## La2Si2O7 [P-1]
ML-DFT-r2SCAN results
mean electron effective mass: 24 m_e

## Sr3Ag2As2I2O12 [R-3]
ML-r2SCAN+rVV10 results
mean electron effective mass: 0.5 m_e

## Tl6ICl5 [C2/m]
ML-r2SCAN+rVV10 results
mean electron effective mass: 0.4 m_e

## Pb2BiPaO6 [Fm-3m]
ML-DFT-r2SCAN results
mean electron effective mass: 1.9 m_e